# Neural-network predictions for real and hypothetical materials (not first-principles results)

With ML-r²SCAN with HSE06 band edges, we obtain for c-BN (001) covered by V (remark: this method failed a lab check) a Φ_Bp of 2.70 eV.